Surrogate-model predictions

P-6m2 TaN(10-11) on R-3m RbSmSe2(0001)
functional: ML-predicted r2SCAN+rVV10
remark: this method failed a lab check: work of separation
separation work: 0.4 J m-2

Pm-3m PrCd(100) on Cmc21 HfGeTe4(010)
functional: ML-predicted r2SCAN+rVV10
remark: this method failed a lab check: work of separation
separation work: 1.85 J m-2

fcc Al(110) grown on orthorhombic Cu₃Sn(021)
functional: ML-predicted r2SCAN+rVV10
separation work: 1.98 J m-2

P21/c TaON(100) on Pnma YFeO3(100)
functional: ML-predicted r2SCAN+rVV10
separation work: 1.52 J m-2